# Learned estimates of DFT results for real and hypothetical materials

We ran ML-r²SCAN+U on Co3Zn5Ca2Sr10O20 (space group P-1, no. 2) and found that its CBM effective mass is 0.52 mₑ. When MnMg3Te3Se (space group P-43m, no. 215) is calculated with ML-r²SCAN+rVV10, the CBM effective mass is 1.00 mₑ. We ran ML-r2SCAN on Ga3NaRb2F12 (space group P2_1/m, no. 11) and found that its CBM effective mass is 0.59 mₑ. We ran ML-r²SCAN+U on In7FeCu16O32 (space group C2, no. 5) and found that its CBM effective mass is 3.1 mₑ. When ScTlNa2Br6 (space group R3, no. 146) is calculated with ML-r²SCAN+rVV10, the CBM effective mass is 6.5 mₑ. When C5H4MgN2O5 (space group P2_1/c, no. 14) is calculated with ML-r²SCAN+rVV10, the CBM effective mass is 5.8 mₑ. We ran ML-r2SCAN on RuBa2Cs3O6 (space group C2/m, no. 12) and found that its CBM effective mass is 4.9 mₑ. We ran ML-r²SCAN+rVV10 on RhHSeS (space group R3m) and found that its CBM effective mass is 0.50 mₑ. We ran ML-r²SCAN+U on CrO(AsO4) (space group I4) and found that its CBM effective mass is 4.6 mₑ. We ran ML-r²SCAN+rVV10 on SnGe6S8 (space group R-3, no. 148) and found that its CBM effective mass is 0.68 mₑ. We ran ML-r²SCAN+rVV10 on BeGaAsTe (space group P3m1) and found that its CBM effective mass is 0.159 mₑ. We ran ML-r²SCAN+rVV10 on Sn10H11ClNiN4O (space group P-1, no. 2) and found that its CBM effective mass is 0.88 mₑ. When Ce2NCl2F (space group Ibam, no. 72) is calculated with ML-r2SCAN, the CBM effective mass is 1.67 mₑ. When CeBr3O9 (space group P2_1/c, no. 14) is calculated with ML-r2SCAN, the CBM effective mass is 26.2 mₑ. We ran ML-r²SCAN+rVV10 on O4H6B12Cs2I12N2 (space group C2/m, no. 12) and found that its CBM effective mass is 1.11 mₑ. When rubidium silver bismuth chloride (space group P2_1/c, no. 14) is calculated with ML-r²SCAN+rVV10, the CBM effective mass is 0.58 mₑ. When Zn3Sr10Si3As6P8 (space group Imm2, no. 44) is calculated with ML-r²SCAN+rVV10, the CBM effective mass is 0.42 mₑ. We ran ML-r²SCAN+rVV10 on C15H10ClN3O5 (space group P-1, no. 2) and found that its CBM effective mass is 8.1 mₑ. We ran ML-r²SCAN+rVV10 on Bi2Sr4S (space group Cmce, no. 64) and found that its CBM effective mass is 0.181 mₑ. We ran ML-r²SCAN+rVV10 on Rb4In2S5 (space group P-1) and found that its CBM effective mass is 0.36 mₑ. We ran ML-r²SCAN+rVV10 on HgLi2SI2 (space group Cmc2_1, no. 36) and found that its CBM effective mass is 0.48 mₑ. We ran ML-r²SCAN+rVV10 on AcNaCs2Cl6 (space group Fm-3m, no. 225) and found that its CBM effective mass is 0.46 mₑ. When Sn6MnLiK6S16 (space group P4/nbm, no. 125) is calculated with ML-r²SCAN+rVV10, the CBM effective mass is 3.5 mₑ. We ran ML-r²SCAN+rVV10 on TaAl2NaN4 (space group R-3m, no. 166) and found that its CBM effective mass is 0.53 mₑ. When calcium sulfate (space group P3_121, no. 152) is calculated with ML-r2SCAN, the CBM effective mass is 0.57 mₑ. We ran ML-r²SCAN+U on AgMnO2 (space group Cmcm) and found that its CBM effective mass is 1.00 mₑ. We ran ML-r2SCAN on MoZnMg2O6 (space group R3, no. 146) and found that its CBM effective mass is 2.59 mₑ. When Sc3In3Ge3N10 (space group Pm) is calculated with ML-r2SCAN, the CBM effective mass is 0.275 mₑ. We ran ML-r²SCAN+rVV10 on K2PbNpO4 (space group P2/m) and found that its CBM effective mass is 4.4 mₑ. When ThRbSe2Cl (space group P2_1/m, no. 11) is calculated with ML-r²SCAN+rVV10, the CBM effective mass is 1.85 mₑ. We ran ML-HSE06 with spin-orbit coupling where it matters, over all directions on Ga4ZnGeSi3O15 (space group P2_1/m, no. 11) (carriers: electrons) and found that its CBM effective mass is 0.41 mₑ. When Ca3Ga2N4 (space group C2/c) is calculated with ML-r2SCAN, the CBM effective mass is 0.31 mₑ.